ML estimates

ML-r2SCAN run on amorphous BNH (atomic ratio B:N:H = 56:12:32, 2.154 g/cc) (remark: a learned potential made the glass) finished: total dielectric constant (electronic + ionic) = 9.0
ML-r²SCAN+rVV10 run on KTb(C2O4)(SO4)·H2O (P21/c) finished: hole effective mass = 15.5 m_e
ML-r²SCAN+rVV10 run on MoTa4(231) slab (I4/m) finished: electron work function = 4.30 eV
ML-r²SCAN+rVV10 run on amorphous Ta0.58Hf0.3Nb0.12Ox (remark: a learned potential made the glass) finished: mass density (ρ) = 7.61 g cm⁻³
ML-r²SCAN+rVV10 with HSE06 band edges run on I4/mmm Sr3Ti2O7(001)/Fm-3m Na2Se(111) interface finished: valence band offset ΔE_v (positive if lower in the substrate) = -0.50 eV
ML-r2SCAN run on Al6Rh6Ca (Immm) finished: compression modulus = 159 GPa
ML-r²SCAN+rVV10 run on R-3m Th3N4(0001)/P4/nmm SnO(001) interface (remark: this method failed a lab check) finished: interface separation energy = 0.42 J/m^2
ML-r2SCAN run on Ga2Ca (Imma) (remark: without LO-TO splitting) finished: highest Γ-point phonon frequency = 226 1/cm